These calculated values have been blurred a little, so none is exact

A-type La₂O₃, substitutional Al impurity at the La site neighboring a substitutional Al impurity at the La site / approximate HSE06 / association energy (Al_La⁰ + Al_La⁺ -> (Al_La–Al_La)⁺, positive = bound): -0.54 eV
zincblende BAs, interstitial Cr diffusion, charge state 0 / approximate r2SCAN (remark: At the highest saddle the closed shell isn't the lowest electronic state; If the spin changes on the way, to 4 unpaired electrons, the barrier in r2SCAN could be as low as 1.86 eV; If the spin changes on the way, to 4 unpaired electrons, the barrier in HSE06 could be as low as 1.51 eV; If the spin changes on the way, to 2 unpaired electrons, the barrier in r2SCAN in the smaller cell could be as low as 2.58 eV) / 3D migration barrier: 3.58 eV
β-Ga₂O₃ (space group C2/m), substitutional Mg impurity at the Ga site neighboring a substitutional Ca impurity at the Ga site / approximate HSE06 / (0/-) defect level above the top of the valence band: 0.53 eV
β-Si3N4 (space group P63/m), C on N's site next to Ti on Si's site / approximate HSE06 / association energy (C_N⁻ + Ti_Si⁻ -> (C_N–Ti_Si)²⁻, positive = bound): -1.72 eV
alpha-Al₂O₃, substitutional Y impurity at the Al site neighboring a substitutional N impurity at the O site / approximate HSE06 / association energy (neutral defects, positive = bound): -0.03 eV
4H-SiC (space group P63mc), Ge on Si's site next to P on Si's site / approximate HSE06 / association energy (Fermi level at the conduction band minimum, positive = bound): 0.23 eV
wurtzite AlN (space group P6₃mc), substitutional Ge impurity at the Al site neighboring a substitutional Be impurity at the Al site / approximate HSE06 / association energy (neutral defects, positive = bound): 4.24 eV
MoS2 (space group P63/mmc), Si migration by the interstitial mechanism, bulk 2H, charge +2 / approximate r2SCAN / migration barrier in the (0 0 1) plane: 1.49 eV
α-GaN, Ga vacancy neighboring a substitutional In impurity at the Ga site / approximate HSE06 (remark: In_Ga–v_Ga can rearrange into a lower defect) / association energy (Fermi level in the middle of the gap, positive = bound): -0.05 eV
rutile TiO₂ (space group P4₂/mnm), O vacancy neighboring a substitutional Al impurity at the Ti site / approximate HSE06 (remark: sensitive to the host's soft mode) / (2+/+) defect level above the top of the valence band: 0.53 eV
α-quartz SiO₂ (space group P3₂21), O vacancy neighboring a substitutional C impurity at the Si site / approximate HSE06 / (-/2-) defect level above the top of the valence band: 7.23 eV
monoclinic ZrHfO₄ (space group Pc), substitutional Sr impurity at the Hf site neighboring a substitutional Sr impurity at the Hf site, chemically ordered alloy / approximate HSE06 (remark: the host may rearrange around Sr_Hf–Sr_Hf(0)) / association energy (Sr_Hf⁰ + Sr_Hf⁰ -> (Sr_Hf–Sr_Hf)⁰, positive = bound): 0.69 eV